formula	space group	case	method	remark	result
BaHf0.5Ge0.5O3/LaScO3 on Ca0.5Pb0.5Sn0.5Ti0.5O3(001)	-	-	an ML model of a dielectric-dependent hybrid + SOC	this method failed a lab check	valence-band offset (first layer minus the second layer) -0.44 eV
orthorhombic CrInO3	Aem2	(010) slab, from the bulk band edges	ML-HSE06 hybrid DFT	-	IP 6.78 eV